Surrogate-model predictions.

Q: What does ML-r²SCAN give for a (01$\bar{1}$1)-oriented surface of Os$_2$Si (space group #164)?
A: The E$_{ads}$(F) from r2SCAN is -0.57 eV.

Task: estimate the ML-HSE06 + spin-orbit coupling result for the Al$_{0.25}$Ga$_{0.75}$As$_{0.4375}$Sb$_{0.5625}$/magnesium selenide heterojunction on a (110) InAs substrate (remark: this method failed a lab check).
Answer: ΔE$_v$ (Al$_{0.25}$Ga$_{0.75}$As$_{0.4375}$Sb$_{0.5625}$ relative to MgSe) 2.22 eV

Q: What does ML-r²SCAN give for a (20$\bar{1}$)-oriented surface of SnNb$_4$Se$_8$ (space group #12)?
A: The electron work function is 4.62 eV.

Q: What does ML-r²SCAN give for a neutral Ca vacancy (V$_{Ca}$) in Ba$_2$Ca$_3$Zn$_2$ (space group #65) (calcium chemical potential at its upper limit)?
A: The formation energy E$_f$ is 0.96 eV.